Machine-learning estimates, not calculations

| Crystal | Symmetry | Case | Theory | E_b (neutral defects, positive means attraction) [eV] |
|---|---|---|---|---|
| cubic ZnTe | F4̄3m | N_Te-Mnᵢ associate | estimated HSE | 2.51 |